Estimated by a model fitted to DFT

Q: What does surrogate HSE06 give for a complex of Sc replacing an In atom and Se substituting for O in bixbyite In2O3 (Ia-3) (remark: shallow levels aren't counted)?
A: The +2/0 level relative to the VBM is 1.47 eV.

Q: What does ML-predicted HSE06 give for C on Zr's site next to Nb on Zr's site in m-ZrO2?
A: The binding energy of the neutral pair is 0.31 eV.

Task: estimate the ML-predicted HSE06 result for a nearest-neighbor pair of Se in place of one As atom and an O atom occupying an As site in zinc-blende GaAs (F-43m).
Answer: energy released by the reaction O_As(+1) + Se_As(+1) → O_As–Se_As(+2) -0.15 eV

Task: estimate the estimated HSE06 result for the P_N-Fe_i complex in 2H-AlN (remark: shallow levels aren't counted).
Answer: +2/+1 level, VBM-referenced 1.58 eV

Task: estimate the ML-HSE06 result for interstitial C next to interstitial Li in monoclinic HfO2 (remark: shallow levels aren't counted).
Answer: +2/+1 level, VBM-referenced 2.74 eV

Q: What does ML-HSE06 give for Be on B's site next to interstitial F in BN (F-43m)?
A: The E_B (neutral) is 2.88 eV.

Task: estimate the ML-predicted HSE06 hybrid DFT result for Li on Si's site next to interstitial vanadium (V, which isn't a vacancy) in diamond cubic Si (Fd-3m).
Answer: binding energy (positive if they attract) (Li_Si(0) + vanadium_i(+2) → Li_Si–vanadium_i(+2)) 1.75 eV

Task: estimate the ML-estimated HSE06 result for interstitial Ni paired with a single O atom replacing C at nearest-neighbour distance in 4H-SiC.
Answer: binding energy associated with O_C(+1) + Ni_i(0) → O_C–Ni_i(+1) 1.21 eV

Task: estimate the ML-HSE06 result for the Ag_Zr-V_Hf complex in HfZrO4 (Pc) (an ordered alloy) (remark: shallow levels aren't counted).
Answer: charge transition level (-2/-3) below the conduction band minimum 3.77 eV

Q: What does ML-predicted HSE06 give for a complex of N replacing an O atom and Ti on the Y site in bixbyite Y2O3 (remark: shallow levels aren't counted)?
A: The CBM-referenced depth of ε(+4/+3) is 4.45 eV.

Task: estimate the estimated HSE06 result for Mo on interstitial sites carrying total charge +6 in Al2O3 (R-3c) (corundum).
Answer: migration energy 4.78 eV

Q: What does estimated HSE06 give for a nearest-neighbor pair of substitutional Mg on the Ga sublattice and B at a Ga site in β-Ga2O3?
A: The pair binding energy at total charge +1 is 0.58 eV.